In place of calculations or measurements, all entries below give a machine-learned model's estimate of what the named method would yield. Some random noise has been added.

If you need the segregation energy (energy change on moving the dopant from inside the semiconductor to its most stable interface site) for interstitial vanadium at the interface of SiGe(001) with an overlayer of W (remark: an idealized interface), ML-estimated DFT (r2SCAN) gives -2.9 eV.
Next is a cluster of one Te and one Be substituted next to a vacancy in diamond cubic elemental silicon (Fd3̄m) (remark: all defects neutral), where ML-estimated hybrid DFT (HSE06) puts the cumulative binding energy at 4.8 eV.
We consider substitutional In located at the Ge(001)/Sn boundary (remark: an idealized interface), for which the ML-estimated DFT (r2SCAN) segregation energy is -0.52 eV.
For the complex formed when an interstitial B atom joins a vacancy decorated with three C on adjacent substitutional sites in diamond-cubic germanium (Fd-3m), ML-estimated hybrid DFT (HSE06) gives the neutral-interstitial binding energy as about 4.1 eV.
At the ML-estimated hybrid DFT (HSE06) level, the E_b (neutral defects, energy released on pairing) for H on Ge's site next to interstitial Nb in diamond-cubic Ge (Fd-3m) is 2.3 eV.
Note that the ML-estimated DFT (r2SCAN) work of adhesion (energy per area to part the interface into relaxed surfaces, leaving the impurity where the energy is lower) for Cd(0001) on LiNbO3(11-20) with 0.73 ML of S where the two meet (remark: not checked against measurements) is 0.17 J/m^2.
With ML-estimated hybrid DFT (HSE06), the binding energy of the complex for neutral pair from neutral constituents (energy cost of separating the pair) for interstitial Cr next to interstitial Ti in BN (F-43m) is 4.2 eV.
Note on interstitial Au next to interstitial O in α-Al2O3 (R-3c): binding energy (neutral pair from neutral constituents, positive = bound) with ML-estimated hybrid DFT (HSE06) is 1.3 eV.
The ML-estimated DFT (r2SCAN) number for the bulk-to-interface segregation energy of N at an interstitial site placed at the Be-on-Ge(111) interface (remark: an idealized interface) is about -2.10 eV.
Note that the ML-estimated hybrid DFT (HSE06) defect-pair binding energy (all species neutral, positive for attraction) for MoTe2 monolayer with one H atom adsorbed on the sheet sitting right next to an adsorbed F atom is about 2.4 eV.
We consider NiAl(110) in contact with Hf-terminated SrHfO3(101) across an interface containing N at an areal density of 10.5 nm^-2 (remark: this method failed a lab check: a work of adhesion's change between two substrates), for which the ML-estimated r2SCAN+rVV10 relaxed interfacial work of separation is 1.65 J/m^2.
The ML-estimated DFT (r2SCAN) result for the relaxed work of separation (impurity left on the energetically preferred surface) of Pd(111) on polar orthorhombic hafnia-structured ZrO2(210) with C at a coverage of 1/4 ML between them (remark: not checked against measurements) is 1.1 J/m^2.
The ML-estimated hybrid DFT (HSE06) capture energy (drop in energy on adding one neutral interstitial to the neutral cluster) for a vacant site bordered by four In in substitutional positions in Si with interstitial Zr attached is 1.22 eV.
The total binding energy (neutral cluster relative to all its separate neutral parts, positive if bound) for a vacant site bordered by two Te and two S in substitutional positions in diamond-cubic Ge (Fd-3m), according to ML-estimated hybrid DFT (HSE06), is about 8.9 eV.
